Crystal  Space group  Case  Theory  Remark  Result
V4Zn9P2O24  P21/c  -  ML-PBEsol+U  -  high-frequency dielectric constant ε∞ 4.21
LaMgSiPS₆  R3, #146  -  ML-HSE06 hybrid DFT  -  predicted band gap Eg 3.10 eV
SnIr₈Si₁₃S₁₁(1-10)  P1, #1  -  ML-r2SCAN meta-GGA  -  surface energy σ 1.15 J/m^2
P₆H₁₃ON₂  Cmc2₁, #36  -  ML-r2SCAN+rVV10  -  modulus of rigidity (G) 4.9 GPa
BaCa₂P₂  P-3m1, #164  Sr replacing Ba  ML-r2SCAN+rVV10 with HSE06 band edges  further charges may be stable  ε(+/0) − Ev 0.01 eV
Se₀.₃₃Hf₀.₂₉As₀.₂₁S₀.₁₇ glass  -  -  ML-r2SCAN+rVV10  a learned potential made the glass  Young modulus 46.5 GPa
RbYU2O8  R-3m  -  ML-HSE06 hybrid DFT  -  high-frequency dielectric constant ε∞ 4.17
BaGe₆/diamond(111) contact  -  -  ML-r2SCAN with HSE06 band edges  this method failed a lab check  Schottky barrier height for electrons 4.06 eV